Approximate values from a learned model for real and hypothetical materials.

Within ML-r2SCAN, PuTe3Zr in Pnma, no. 62 is found to have a spin polarisation of current of 20 %.
Within ML-r²SCAN+rVV10, As5CrCu3K2Se4Ta2 in C2, no. 5 is found to have a spin polarisation of current of 7 %.
Within ML-r2SCAN, Ce3Cu8In3Mg8Pd in C222, no. 21 is found to have a spin polarisation of current of -15 %.
Within ML-r2SCAN, MnScSi2Zr in C2/m, no. 12 is found to have a spin polarisation of current of 6 %.
Within ML-r2SCAN, Au10FePd8 in R-3m, no. 166 is found to have a spin polarisation of current of 31 %.
Within ML-r²SCAN+rVV10, Ag4TaVY16 in C2/m, no. 12 is found to have a spin polarisation of current of -5 %.
Ga2NiPd in P21, no. 4 was studied in ML-r2SCAN, where its spin polarisation of current equals 23 %.
Within ML-r2SCAN, Cu5P2S12 in P21/c, no. 14 is found to have a spin polarisation of current of -21 %.
Cr39Mg9Mn13Y3 in I-4m2, no. 119 was studied in ML-r2SCAN, where its spin polarisation of current equals 19 %.
Co4Pd in I4/m was studied in ML-r2SCAN, where its spin polarisation of current equals 58 %.
IrNi4W in F-43m, no. 216 was studied in ML-r2SCAN, where its spin polarisation of current equals 1 %.
CrS4TiU in Imma, no. 74 was studied in ML-r2SCAN, where its spin polarisation of current equals 72 %.